# A fitted model's guesses for real and hypothetical materials (not first-principles results)

Calculations on Al2Si2O7 (C2/c) with ML-r²SCAN (remark: without LO-TO splitting) yield a highest zone-center phonon of 1148 cm⁻¹.

Calculations on VWSe2Br2 (P-6m2) with ML-r2SCAN+U+rVV10 (remark: without LO-TO splitting) yield a highest zone-center phonon of 344 cm⁻¹.

Calculations on Ge4OsCl4 (P2/c) with ML-r²SCAN (remark: without LO-TO splitting) yield a highest zone-center phonon of 348 cm⁻¹.

Calculations on RaNb4O8(PO4)2 (I-42m) with ML-r2SCAN+U (remark: without LO-TO splitting) yield a highest zone-center phonon of 1107 cm⁻¹.

Calculations on copper gallium oxide (Pna2<sub>1</sub>, No. 33) with ML-r²SCAN (remark: without LO-TO splitting) yield a highest zone-center phonon of 719 cm⁻¹.

Calculations on RbPTeO<sub>5</sub> (P-1, No. 2) with ML-r²SCAN (remark: without LO-TO splitting) yield a highest zone-center phonon of 1125 cm⁻¹.

Calculations on Li<sub>5</sub>CaAs<sub>2</sub> (P6<sub>3</sub>/mmc, No. 194) with ML-r2SCAN+rVV10 (remark: without LO-TO splitting) yield a highest zone-center phonon of 486 cm⁻¹.

Calculations on BaRa3Fe8S16 (P32) with ML-r²SCAN (remark: without LO-TO splitting) yield a highest zone-center phonon of 420 cm⁻¹.

With ML-HSE06, we obtain for ferric arsenate (I4<sub>1</sub>/a, No. 88) (remark: without LO-TO splitting) a highest zone-center phonon of 903 cm⁻¹.

With ML-r²SCAN, we obtain for Hf<sub>5</sub>Sn<sub>3</sub> (P6<sub>3</sub>/mcm, No. 193) (remark: without LO-TO splitting) a highest zone-center phonon of 229 cm⁻¹.

With ML-r2SCAN+U, we obtain for V<sub>2</sub>Fe<sub>4</sub>Hg<sub>3</sub>As<sub>4</sub>O<sub>24</sub> (Cm, No. 8) (remark: without LO-TO splitting) a highest zone-center phonon of 931 cm⁻¹.

With ML-r2SCAN+rVV10, we obtain for GeSi<sub>8</sub>As<sub>7</sub> (P2<sub>1</sub>/c, No. 14) (remark: without LO-TO splitting) a highest zone-center phonon of 488 cm⁻¹.

Calculations on BaBe2(PO4)2 (R-3m) with ML-r²SCAN (remark: without LO-TO splitting) yield a highest zone-center phonon of 1193 cm⁻¹.

Calculations on K<sub>2</sub>Zn<sub>3</sub>SnP<sub>4</sub> (Cm, No. 8) with ML-r²SCAN (remark: without LO-TO splitting) yield a highest zone-center phonon of 350 cm⁻¹.

Calculations on ScV<sub>6</sub>IO<sub>7</sub> (I4<sub>1</sub>md, No. 109) with ML-r2SCANh (remark: without LO-TO splitting) yield a highest zone-center phonon of 589 cm⁻¹.

With ML-r²SCAN, we obtain for Hf<sub>4</sub>GaSb<sub>3</sub> (R3, No. 146) (remark: without LO-TO splitting) a highest zone-center phonon of 219 cm⁻¹.

Calculations on LaTh<sub>3</sub>C<sub>4</sub> (R-3m, No. 166) with ML-r²SCAN (remark: without LO-TO splitting) yield a highest zone-center phonon of 471 cm⁻¹.

Calculations on Bi3SbO6 (Pm) with ML-r²SCAN (remark: without LO-TO splitting) yield a highest zone-center phonon of 636 cm⁻¹.

With ML-r2SCAN+rVV10, we obtain for Rb3LuPoSe6 (R3) (remark: without LO-TO splitting) a highest zone-center phonon of 212 cm⁻¹.

Calculations on CsNb(PO<sub>4</sub>)<sub>2</sub> (C2/m, No. 12) with ML-r²SCAN (remark: without LO-TO splitting) yield a highest zone-center phonon of 1273 cm⁻¹.

Calculations on Zn<sub>2</sub>GeF<sub>6</sub> (P2<sub>1</sub>, No. 4) with ML-r²SCAN (remark: without LO-TO splitting) yield a highest zone-center phonon of 535 cm⁻¹.

With ML-r²SCAN, we obtain for Bi<sub>4</sub>MgO<sub>9</sub> (P2/c, No. 13) (remark: without LO-TO splitting) a highest zone-center phonon of 648 cm⁻¹.

With ML-r²SCAN, we obtain for LaAuO<sub>3</sub> (Pbcm, No. 57) (remark: without LO-TO splitting) a highest zone-center phonon of 659 cm⁻¹.

Calculations on MgGe(AlO<sub>3</sub>)<sub>2</sub> (R-3, No. 148) with ML-r2SCAN+U (remark: without LO-TO splitting) yield a highest zone-center phonon of 762 cm⁻¹.